Within ML-r2SCAN+rVV10, a Ba<sub>4</sub>P<sub>2</sub>S(100) slab (Pnma, No. 62) is found to have a surface formation energy of 0.56 J/m^2.
Within ML-DFT-r2SCAN, Mo7Si (P-6m2) is found to have a plasma energy ħω_p of 4.62 eV.